Approximate values from a learned model for real and hypothetical materials (not simulated directly).

| Formula | Symmetry | Functional | Wavelength of the dip in R(λ) [nm] |
|---|---|---|---|
| B18CoW5 | #156 | ML-DFT-r2SCAN | 485 |
| Ba2Y | #129 | ML-r2SCAN+rVV10 | 514 |
| Ni5TaTi6 | #65 | ML-DFT-r2SCAN | 503 |
| LaAsVO | P-3m1 | ML-DFT-r2SCAN | 548 |
| La3Pd5Rh3SnY2 | #156 | ML-DFT-r2SCAN | 534 |
| ScTi3Al2Ga6 | C2/m | ML-DFT-r2SCAN | 483 |
| La5CuTe4 | I4/m | ML-r2SCAN+rVV10 | 533 |
| Ir2Y | #227 | ML-DFT-r2SCAN | 634 |
| Ba2ScIr4Ge3 | P-4m2 | ML-DFT-r2SCAN | 549 |
| Rh6Sb4Sc | #187 | ML-DFT-r2SCAN | 579 |
| Hf2InMo | #123 | ML-DFT-r2SCAN | 569 |
| Nb4RuTa2W6 | #156 | ML-DFT-r2SCAN | 437 |